Estimates for ideal, clean interfaces

Compound, Method, Remark, Work of separation [J/m²]
MgPSe₃(0001)/AlInN₂(110) [wurtzite (10-10)] stack, estimated r²SCAN+rVV10, -, 0.51
YGe₃(001)/IrGe(001) stack, estimated r²SCAN+rVV10, -, 2.19
Pm-3m Ti3AlN(100) on I41/a BaWO4(001), estimated r²SCAN+rVV10, this method failed a lab check: work of separation, 1.37
W₂B(001)/TlInS₂(10-12) stack, estimated r²SCAN+rVV10, this method failed a lab check: work of separation, 2.68
V₂C(010)/TiO₂(100) [P4₂/mnm] stack, estimated r²SCAN+rVV10, this method failed a lab check: work of separation, 2.7
TaC(100)/KCl(110) stack, estimated r²SCAN+rVV10, this method failed a lab check: work of separation, 0.45
TaN(10-11) [P-6m2]/LaMg₂(111) stack, estimated r²SCAN+rVV10, -, 2.67
PdCu₃(100)/NbGa₃(112) stack, estimated r²SCAN+rVV10, -, 3.54
Os(0001)–VC(110) interface, estimated r²SCAN+rVV10, "this method has passed no lab check, and failed one on pairs that react", 5.44
Pt₆Si₅(001)/RbHoSe₂(0001) stack, estimated r²SCAN+rVV10, this method failed a lab check: work of separation, 0.36
LaRh(001)/MgBr₂(0001) stack, estimated r²SCAN+rVV10, this method failed a lab check: work of separation, 0.35
Na₂Se(111)/RbHoSe₂(10-11) stack, estimated r²SCAN+rVV10, -, 0.33
In(101)/SrMg₂As₂(10-11) stack, estimated r²SCAN+rVV10, this method failed a lab check: work of separation, 0.7
Fm-3m KI(110) on I222 Ag2BaSnSe4(001), estimated r²SCAN+rVV10, -, 0.36
Pm-3n Nb3Pt(110) on Pm-3m CsBr(110), estimated r²SCAN+rVV10, this method failed a lab check: work of separation, 0.89
V(100)/cubic CsPbBr₃(110) stack, estimated r²SCAN+rVV10, this method failed a lab check: work of separation, 1.21
P-3m1 Ti2O(0001) on Pm-3m LaB6(111), estimated r²SCAN+rVV10, -, 4.09
ZnSnAs₂(100)/MgAl₂O₄(100) stack, estimated r²SCAN+rVV10, -, 1.48
BaSrTi₂O₆(110) [perovskite (100)]/SrTiO₃(100) stack, estimated r²SCAN+rVV10, -, 2.93
TiRe(111)/YNbO₄(010) stack, estimated r²SCAN+rVV10, this method failed a lab check: work of separation, 1.59
MnPt(110)/Hf(10-10) stack, estimated r²SCAN+rVV10, -, 4.29
Fdd2 Au2O3(010) on Pnma GeSe(100), estimated r²SCAN+rVV10, -, 1.74
Ta₂N(10-10)/Nb₅B₆(010) stack, estimated r²SCAN+rVV10, -, 4.34
Na(110)–ZnGa₂O₄(001) interface, estimated r²SCAN+rVV10, this method failed a lab check: a work of adhesion's change between two substrates, 1.26
Ru(0001)–NbB(111) interface, estimated r²SCAN+rVV10, "this method has passed no lab check, and failed one on pairs that react", 5.29
Pm-3m HoMg(110) on P63/mmc Nb2GaC(0001), estimated r²SCAN+rVV10, -, 3.2
MgCN₂(01-12)/CdP₂(010) stack, estimated r²SCAN+rVV10, -, 0.35
Ca(001) on Co-ended CoSi(111) (FeSi structure), estimated r²SCAN+rVV10, "this method has passed no lab check, and failed one on pairs that react", 2.39
δ-NbN(100)/FeAl₃Si₂(001) stack, estimated r²SCAN+rVV10, -, 2.58
Pt₂Si(112)/Ag(110) stack, estimated r²SCAN+rVV10, -, 2.52
MnPd(101)/TiN(100) stack, estimated r²SCAN+rVV10, -, 1.84
Ti(10-11)/Al(100) stack, estimated r²SCAN+rVV10, -, 3.99